Rb2PdSe2 (space group Immm), neutral Se vacancy, Se-rich
functional: ML-r2SCAN+rVV10
formation energy: 2.85 eV

monoclinic AuAlSnSe₄ (space group C2)
functional: ML-r2SCAN+rVV10
mean lattice thermal conductivity with one isotope of each element at 300 K by the Boltzmann equation in r2SCAN: 1.14 W/(m K)

monoclinic ordered Sr₁.₅Ca₀.₅PaP₃ (103̄) surface (space group C2/m)
functional: ML-r2SCAN+rVV10
surface energy: 0.85 J/m²

PbHfO₃/SrSnO₃ heterostructure grown on PbHfO₃(001)
functional: an ML model of a dielectric-dependent hybrid with spin–orbit coupling
remark: this method failed a lab check
electron barrier from the first layer into the second: -0.86 eV